Estimated by a model fitted to DFT

According to ML-r²SCAN, Sb interstitial migration in zircon-type hafnium orthosilicate [I4$_{1}$/amd, #141] (q = +5) has a migration barrier of 1.8 eV.

At the surrogate r²SCAN level, Co migration by the interstitial mechanism in GaP [F-43m] (zinc-blende, charge +1) shows a migration barrier of 0.69 eV.

According to ML-r²SCAN, diffusion of Se-site I via Se vacancies in zinc(II) selenide (q = +1) has a migration barrier of 2.38 eV.

At the ML-predicted r²SCAN level, Sb interstitial migration in wurtzite beryllia [P6$_{3}$mc, #186] (q = +1) shows a migration barrier of 1.58 eV.

At the ML-estimated r²SCAN level, Ru interstitial migration in 3C-carborundum [F$\bar{4}$3m, #216] (q = +3) shows a migration barrier of 2.91 eV.

According to estimated r²SCAN, Ru interstitial migration in zinc telluride (q = 0) has a migration barrier of 0.81 eV.

According to ML-predicted HSE06, Co migration by the interstitial mechanism in Cu2O [Pn-3m] (cuprite, charge +2) has a migration barrier of 0.6 eV.

According to ML-r²SCAN, Be migration by the vacancy mechanism in CdTe [F-43m] (zinc-blende, on Cd's site, paired with a vacancy of Cd, charge -2) has a migration barrier of 1.58 eV.

At the estimated HSE06 level, diffusion of Ge-site Sb via Ge vacancies in germanium (q = +1) shows a migration barrier of 0.91 eV.

According to estimated r²SCAN, Mo migration by the interstitial mechanism in Al2O3 [R-3c] (corundum, charge +1) has a migration barrier of 2.92 eV.

According to surrogate HSE06, Au interstitial migration in anatase titania [I4$_{1}$/amd, #141] (q = -1) has a migration barrier of 1 eV.

According to surrogate r²SCAN, diffusion of In-site Mn via In vacancies in indium(III) phosphide (q = -2) has a migration barrier of 1.84 eV.

At the estimated HSE06 level, diffusion of As-site Cl via As vacancies in gallium(III) arsenide (q = +1) shows a migration barrier of 2.6 eV.